A fitted model's guesses for possibly hypothetical materials.

## Co-Au compound Co$_{7}$Au (space group Fm$\bar{3}$m, #225)
ML-r2SCAN meta-GGA results
ε$_{2}$ at 633 nm: 19.7

## Cr8 Ga3 K3 Sm4 Te24 (space group P$\bar{1}$, #2)
ML-r2SCAN+rVV10 results
A^U: 0.76

## europium difluoride (EuF$_{2}$) (space group Pnma, #62)
ML-r2SCAN shifted to the HSE06 gap results
index of refraction for c-polarized light (589 nm): 1.71

## Yb-In compound YbIn$_{2}$ (space group P6$_{3}$/mmc, #194)
ML-r2SCAN meta-GGA results
theoretical density: 8.61 g/cm³

## Y-Nb-Ag compound YNb$_{4}$Ag$_{8}$ (space group P6$_{3}$/mmc, #194)
ML-r2SCAN meta-GGA results
ε$_{2}$ at 0.5 eV excluding the intraband (Drude) term: 83

## Tm2TaNbRe3C6 (space group P-3m1)
ML-r2SCAN meta-GGA results
Young's modulus: 425 GPa

## Y4MgSi3 (space group P4/mmm)
ML-r2SCAN meta-GGA results
plasmonic figure of merit −ε′/ε″ at 633 nm: 0.00

## a-Y$_{0.74}$Al$_{0.26}$O$_{1.5}$
ML-r2SCAN+rVV10 results
remark: a learned potential made the glass
mean number of nearest neighbours around a cation: 5.76